# Output of a DFT surrogate

Q: What does ML-HSE06 + spin-orbit coupling give for the In0.1875Al0.6875Ga0.125As0.75Sb0.25/HgCdS (Hg content 31.25%) interface grown on In0.25Ga0.75As(001) (remark: this method failed a lab check)?
A: The conduction-band edge of Hg0.3125Cd0.6875S above that of In0.1875Al0.6875Ga0.125As0.75Sb0.25 is -1.26 eV.

Task: estimate the ML-r2SCAN result for monoclinic Fe3Mn3P2 (C2, No. 5).
Answer: bulk modulus B 131 GPa

Task: estimate the ML-r2SCAN result for C4H7N3O2 (P21/c).
Answer: modulus of rigidity 7.0 GPa

Q: What does ML-r2SCAN+rVV10 with HSE06 band edges give for the Pb(111)/YF3(001) interface?
A: The electron injection barrier is 4.16 eV.

Q: What does ML-r2SCAN+rVV10 on a learned potential's paths give for Te migration by the vacancy mechanism in V3Te4 (C2/m) (path: the easiest)?
A: The E_m is 1.21 eV.

Q: What does ML-r2SCAN+rVV10 with HSE06 band edges give for C2/c ZnSiO3(110) on I-42d CuAlSe2(110)?
A: The valence-band edge of ZnSiO3 above that of CuAlSe2 is -3.05 eV.

Task: estimate the ML-r2SCAN+rVV10 with HSE06 band edges result for the Mg(0001)/Nb2O5(110) interface.
Answer: electron injection barrier 0.33 eV

Q: What does ML-r2SCAN with HSE06 band edges give for Tm_Na in monoclinic As2Cs2KNa6PS6 (P2_1, No. 4) (optimal growth conditions for forming the defect) (remark: further charges may be stable)?
A: The defect formation energy with E_F halfway between the VBM and CBM is 2.18 eV.

Task: estimate the ML-r2SCAN+rVV10 result for LiMgPtSn (F-43m).
Answer: modulus of rigidity 47.6 GPa

Q: What does ML-r2SCAN give for rhombohedral Ru4ScZr3 (R-3m, No. 166)?
A: The formation enthalpy is -0.74 eV per atom.

Task: estimate the ML-r2SCAN+rVV10 result for the Ta3S2(010) [Aem2]/PrHg(110) [Pm-3m] interface (remark: this method failed a lab check).
Answer: work of separation per unit area 1.26 J m⁻²

Q: What does ML-r2SCAN with HSE06 band edges give for a film of VRh3 on 4H-SiC(000-1) (remark: this method failed a lab check)?
A: The electron injection barrier is 1.33 eV.

Task: estimate the ML-r2SCAN+rVV10 with HSE06 band edges result for the TiAl(101)/HfSiO4(101) interface.
Answer: electron injection barrier 2.83 eV

Q: What does ML-r2SCAN give for a-Te0.76Bi0.18W0.04Hf0.02O1.95 (remark: a learned potential made the glass)?
A: The static relative permittivity ε_r is 23.9.

Task: estimate the ML-r2SCAN result for the (011) face of monoclinic titanium(III) oxyfluoride (TiOF) (P2_1/c, No. 14).
Answer: work function φ 3.62 eV

Task: estimate the ML-r2SCAN result for crystalline NbScN2 on a-HfSiO4 (remark: a learned potential made the glass).
Answer: work of separation W_sep without relaxation 1.30 J m⁻²

Task: estimate the ML-r2SCAN with hybrid band edges result for amorphous P0.7La0.3O2.2 on GaN (remark: a learned potential made the glass; this method failed a lab check).
Answer: conduction band offset (P0.7La0.3O2.2 relative to GaN) 4.23 eV

Q: What does ML-r2SCAN give for the dilute limit of Sn doping in cubic iridium (Ir) (Fm-3m, No. 225)?
A: The solution energy relative to the elemental solute is 0.57 eV.

Q: What does ML-r2SCAN give for amorphous Ge69Ba31 oxynitride with 60% N (remark: a learned potential made the glass)?
A: The static relative permittivity ε_r is 12.9.

Q: What does ML-HSE06 give for Va_N in orthorhombic AlC2N4Na (Pbcn, No. 60) (remark: further charges may be stable)?
A: The (0/-) defect level above the top of the valence band is 4.29 eV.

Q: What does ML-r2SCAN+rVV10 give for a-In0.63Al0.22Sn0.08Zn0.07O1.505 (remark: a learned potential made the glass)?
A: The Young's modulus of elasticity is 115 GPa.

Q: What does ML-r2SCAN+rVV10 give for monoclinic O2Ta3Te4 (C2/m, No. 12)?
A: The estimated energy gap is 0.00 eV.

Task: estimate the ML-r2SCAN result for Ru3Ti on a-ZrO2, interfacial oxygen 2 nm⁻² (remark: a learned potential made the glass; this method failed a lab check).
Answer: gate electrode EWF 4.30 eV

Task: estimate the ML-RPBE result for tetragonal Ge3Re4W(110) surface (I4/mcm, No. 140).
Answer: RPBE adsorption energy of OH -0.16 eV

Task: estimate the ML-r2SCAN+rVV10 result for a bilayer of LuOBr (remark: this method failed a lab check).
Answer: separation energy per unit area 0.272 J m⁻²

Task: estimate the ML-r2SCAN result for tetragonal N3Ti4Y (P4mm, No. 99).
Answer: estimated energy gap 0.00 eV

Q: What does ML-r2SCAN give for the (010) surface of Ba3CaTe4 (P2/c)?
A: The VBM depth below vacuum is 4.51 eV.

Task: estimate the ML-r2SCAN with HSE06 band edges result for Ag vacancy in SrAg2MgV2O8 (P-3) (remark: further charges may be stable).
Answer: (0/-) defect level above the top of the valence band 0.92 eV

Q: What does ML-HSE06 give for Si_Al in cubic aluminum monophosphide (AlP) (F-43m, No. 216) (remark: further charges may be stable)?
A: The (+/0) defect level above the top of the valence band is 2.26 eV.

Q: What does ML-r2SCAN+rVV10 with HSE06 band edges give for 1L GaS/ZrC(100) (remark: this method failed a lab check)?
A: The electron injection barrier is 0.35 eV.

Task: estimate the ML-r2SCAN result for monoclinic Mg2PtRh3 (P2/m, No. 10).
Answer: ω_p 5.27 eV

Q: What does ML-r2SCAN give for monoclinic Cs2F4O2W (Cm, No. 8)?
A: The bulk modulus B is 24.5 GPa.